crystal & symmetry & theory & modulus of rigidity [GPa] \\
\hline
monoclinic In$_4$C$_4$PH$_{12}$IF$_{12}$ & No. 8 & ML-r²SCAN & 16.6 \\
SrMg9Ga2 & I41/amd & ML-r²SCAN & 25.6 \\
hexagonal Zr$_2$CTe & No. 194 & ML-r²SCAN & 99 \\
Ba3RuP3 & P1 & ML-r²SCAN & 21.7 \\